Estimated by a model fitted to DFT

Crystal	Method	Remark	Interfacial work of separation [J/m²]
cubic YMg (110) on cubic TaC (100)	ML-r²SCAN+rVV10	-	2.62
P-31m Ta2N(0001) on Pnma ThSe2(001)	ML-r²SCAN+rVV10	this method failed a lab check: work of separation	2.57
Pm-3m MgAg(100) on Im-3m Na(100)	ML-r²SCAN+rVV10	-	1.13
orthorhombic TcP<sub>3</sub> (100) on orthorhombic Si<sub>2</sub>N<sub>2</sub>O (110)	ML-r²SCAN+rVV10	-	1.53
hexagonal Cr<sub>2</sub>AlC (0001) on M-LiTa<sub>3</sub>O<sub>8</sub> (110)	ML-r²SCAN+rVV10	this method failed a lab check: work of separation	1.86
I4/mmm Sr4As2O(001) on Pnma BaBr2(100)	ML-r²SCAN+rVV10	-	0.46
cubic DyH<sub>2</sub> (110) on cubic ZrN (100)	ML-r²SCAN+rVV10	-	1.55
Fm-3m DyH2(111) on Fddd TiSi2(001)	ML-r²SCAN+rVV10	-	2.14
rhombohedral B<sub>6</sub>P (01-12) on orthorhombic CaH<sub>2</sub> (001)	ML-r²SCAN+rVV10	-	2.34
cubic YIr<sub>2</sub> (110) on half-Heusler YPtSb (110)	ML-r²SCAN+rVV10	this method failed a lab check: work of separation	2.86
tetragonal Cr<sub>5</sub>B<sub>3</sub> (001) on tetragonal ZrAl<sub>3</sub> (001)	ML-r²SCAN+rVV10	-	5.25
R-3c LaCuO3(01-12) on F-43m ZnS(110)	ML-r²SCAN+rVV10	this method failed a lab check: work of separation	1.25
trigonal Co<sub>2</sub>AlSi<sub>2</sub> (0001) on rhombohedral NaYS<sub>2</sub> (0001)	ML-r²SCAN+rVV10	this method failed a lab check: work of separation	0.55
perovskite GdGaO<sub>3</sub> (100) on cubic Gd<sub>2</sub>O<sub>3</sub> (110)	ML-r²SCAN+rVV10	-	1.26
Pm-3m BaMoO3(100) on I4/mcm W2B(211)	ML-r²SCAN+rVV10	-	3.01
rhombohedral MgTiO<sub>3</sub> (01-12) on rhombohedral IrF<sub>3</sub> (01-12)	ML-r²SCAN+rVV10	-	2.2